Surrogate-model predictions

estimated DFT-HSE06 gives the (V_Zn–Ba_Zn) defect complex in zinc-blende ZnSe (remark: shallow levels aren't counted) a (0/2-) thermodynamic transition level above the valence band edge of 0.84 eV.

ML-estimated DFT-HSE06 predicts that the (Cd_Hf–C_Hf) defect complex in m-hafnium oxide (remark: shallow levels aren't counted) has a (2-/4-) thermodynamic transition level above the valence band edge of 4.58 eV.

estimated DFT-HSE06 predicts that the (Clᵢ–Ga_Al) defect complex in 2H-aluminum nitride has a complex binding energy for Ga_Al× + Clᵢ• -> (Ga_Al–Clᵢ)• (energy released on pairing) of 0.12 eV.

surrogate DFT-r2SCAN gives Hfᵢ migration in gallium arsenide (GaAs) (space group F4̄3m) (zinc-blende, charge state +3) a migration barrier of 1.86 eV.

estimated DFT-r2SCAN gives diffusion of O-site Si via O vacancies in alumina (Al₂O₃) (space group C2/m) (θ-phase, charge state 0) a migration barrier of 3.29 eV.

ML-predicted DFT-HSE06 predicts that the (Sc_Zr–Ba_Zr) defect complex in baddeleyite (zirconia) (remark: shallow levels aren't counted) has a (-/3-) thermodynamic transition level above the valence band edge of 2.02 eV.

surrogate DFT-HSE06 predicts that the (Cᵢ–V_Ga) defect complex in β-gallium oxide (space group C2/m) has a complex binding energy for neutral defects (energy released on pairing) of 6.97 eV.

ML-DFT-r2SCAN gives Be migration by the interstitial mechanism in C (space group Fd-3m) (diamond-cubic, charge +2) a migration barrier of 1.35 eV.

ML-estimated DFT-HSE06 gives interstitial vanadium neighboring interstitial Mn in diamond cubic silicon (space group Fd3̄m) (remark: shallow levels aren't counted) a donor ionization energy (+/0) of 0.35 eV.

estimated DFT-r2SCAN gives diffusion of Rh-site La via Rh vacancies in rhodium (Rh) (space group Fm3̄m) (fcc) a migration barrier of 2.22 eV.

surrogate DFT-HSE06 gives the (S_O–Ca_Y) defect complex in C-type yttrium oxide (remark: shallow levels aren't counted) a (+/-) thermodynamic transition level above the valence band edge of 2.12 eV.

ML-predicted DFT-HSE06 gives the (Zr_Ga–S_As) defect complex in CuAu-I ordered In₀.₅Ga₀.₅As (alloy in an ordered configuration) (remark: shallow levels aren't counted) a (2+/0) thermodynamic transition level above the valence band edge of 0.48 eV.